Approximate values: calculated results with some random noise added.

Result for a film of CrB-type tantalum monoboride (010) on sillenite Bi12GeO20 (100) (remark: this method failed a lab check: work of separation), approximate r2SCAN+rVV10 level, work of separation: about 3.69 J/m².
If you need the transition level below conduction band (+1/0) for a Lu–Si defect pair (LuHf–SiHf) in monoclinic HfO2 (remark: the host may rearrange around Lu_Hf–Si_Hf(+1)), approximate HSE06 gives 5.6 eV.
This section concerns interstitial P (P_i) diffusion in GeO2 (P4_2/mnm, No. 136, rutile, +5 charge state) (remark: r2SCAN's barrier changed by +0.40 eV from the smaller supercell to the larger, so it may not be converged in the cell's size), whose upper bound on the migration barrier (in all three dimensions) in approximate r2SCAN is 2.74 eV.
The approximate LDA (VASP, on a learned potential's structure) prediction for the segregation energy per defect of a Σ5(210) boundary in copper modeled in a 2-fold cell with an interstitial oxygen impurity at site 1 is about -1.22 eV.
Modelling In for Si in plane 4 (site 2, with 4 Si as neighbours) at a contact of amorphous Ti0.50Si0.50 on Si, sample 3 with approximate HSE06+SOC, one finds that the shift of the electron barrier is 0.52 eV.
The approximate r2SCAN functional places the free energy of segregation to grain boundaries for Ga-doped Ni at 450 K at about -0.12 eV.
Approximate HSE06 puts the migration barrier (in all three dimensions) for Si migration by the interstitial mechanism in BAs (F-43m, zinc-blende, charge 0) at 2.3 eV.
Result for an Al–Sc defect pair (AlZr–ScZr) in m-ZrO2 (remark: the host may rearrange around Al_Zr–Sc_Zr(0)), approximate HSE06 level, metastable transition level above valence band (0/-1): about 1.03 eV.
Property: electron barrier from the lower sheet into the upper; system: 1L-lanthanum oxybromide/1L-tin disulfide; approximate r2SCAN+rVV10 with HSE06 band edges value: about 2.16 eV.
The table lists the approximate r2SCAN with HSE06 band edges electron barrier for a rhodium contact on AlGaSb2 (001) (remark: this method failed a lab check: a barrier's change between two contacts on one III–V crystal; this method failed a lab check: a barrier's change between two nitrides or other such compounds on Si or Ge) as about 0.9 eV.
Property: migration barrier (in all three dimensions); system: Ga-vacancy-assisted migration of Ga-site In in GaP (-3 charge state) (remark: The r2SCAN search in 216 sites also met a path whose top is at only about 2.1 eV); approximate r2SCAN value: about 2.57 eV.
If approximate r2SCAN with HSE06 band edges is used for TiC on Si(001) (remark: this method failed its lab check), the resulting hole barrier is 0.58 eV.
Approximate r2SCAN | In-vacancy-assisted migration of In-site Sc in In2O3 (Ia-3, No. 206, bixbyite, -3 charge state) | migration barrier (in all three dimensions) | about 2.26 eV
The approximate HSE06 functional places the binding energy (positive if they attract) (between neutral defects) for a F–vacancy defect pair (FS–VMo) in molybdenite (MoS2) (P6_3/mmc, No. 194) at about 2.55 eV.
Evaluating the lowest energy found relative to the nearest pair (charge -1, 5.08 Å apart) for P on S's site next to W on Mo's site in 2H-MoS2 (P63/mmc) with approximate r2SCAN gives about -0.05 eV.
